Estimates, from a fitted model

Columns: ML-estimated energy gap [eV]; ML-estimated total thermal conductivity [W/(m K)]; ML-estimated dielectric constant; ML-estimated incompressibility [GPa]
Al0.23Ag0.5S3.77: 2.35, 1.0, 6.6, 15
HoO3Y: 5.82, 3.8, 17, 150
Li0.92Rb0.08I: 5.90, 0.8, 12, 18
Mn0.99V0.01Te: 1.61, 2.4, 20, 38
Cu2I6Zn: 2.91, 1.1, 6.3, 19
Ag2CdGa2Te8Zn3: 1.41, 1.4, 11, 44
NaH4C3O5Se: 3.99, 1.6, 5.3, 21
Hg4SiTe6: 0.70, 0.58, 21, 33
Bi3Br2LiO4: 2.96, 0.9, 34, 50
AlBr0.6Cl2.4: 6.18, 1.3, 4.6, 12
Cl3O9Pr: 6.82, 1.5, 7.1, 32
Sr2ZnCu2S0.06Se1.94O2: 2.24, 1.7, 18, 72
TlBi0.3Sb0.7Te2: 0.15, 0.78, 220, 36
O4Pd3Zn (Pm-3n, #223): 0.44, 10, 14, 210
MgTi0.04Ge0.96O3: 5.33, 9, 10, 180
LaNdO8P2: 7.75, 3.2, 11, 120
Sc2Se5Si: 1.54, 1.9, 14, 50
Be3Ga2O18Si6: 8.19, 9, 5.4, 170
S4SiSrZn: 4.14, 1.4, 9, 45
GdI2.25Br0.75 (R-3, #148): 3.42, 0.76, 7.6, 16
Rb0.8K1.2Nd2As2Se9: 1.70, 0.68, 13, 24
SnS0.44Se0.56: 0.95, 1.1, 30, 36
Y1.6Bi0.4Mn2O7: 1.60, 2.6, 25, 190
Cd0.78Mg0.22Te: 1.87, 2.1, 10, 40